Surrogate-model predictions

* Ti(0001) coating on Al-ended 211 MAX-structured Nb₂AlC(0001): ML-predicted r2SCAN+rVV10 (remark: this method has passed no lab check, and failed one on pairs that react) work of separation 3.95 J m-2